Machine-learning estimates for possibly hypothetical materials:

ML-r2SCAN gives the (11-20) surface of TlY2H2S2 in R-3m a surface energy of 0.72 J/m².
ML-r2SCAN predicts that Cu alloyed with P (T = 700 K) has a free energy of segregation to grain boundaries of -0.85 eV.
ML-r2SCAN with HSE06 band edges gives a Rh2Sb/SiGe(100) stack (remark: this method failed a lab check) an electron barrier of 0.75 eV.
ML-r2SCAN with HSE06 band edges predicts that a LaPt5/aluminum nitride (10-10) stack (remark: this method failed a lab check) has an electron barrier of 3.29 eV.
ML-r2SCAN gives F11FeRhSr2 in P-1, no. 2 a predicted band gap of 0.47 eV.
ML-r2SCAN+U+rVV10 predicts that KInVCl6 in P-31c has a mean electron effective mass of 1.15 electron masses.
ML-r2SCAN with HSE06 band edges predicts that a copper dialuminide/gallium nitride (10-10) stack (remark: this method failed a lab check) has an electron barrier of 0.79 eV.
an ML model of a learned potential predicts that amorphous Sb74Ta19Mg7 oxide has a density of 4.90 g/cm³.
ML-r2SCAN predicts that Be3MgPtRu in I4mm, no. 107 has a plasma frequency of 4.41 eV.
ML-r2SCAN and r2SCAN+rVV10 gives Rb2Nb2P2S11 in P21/m a static dielectric constant of 8.1.
ML-r2SCAN+U gives Al2BeVO6 in R-3 a formation energy of -2.99 eV per atom.
ML-r2SCAN predicts that a (201)-oriented Ac2BaO5Pt surface in P4/mbm, no. 127 has a surface energy of 1.13 J/m².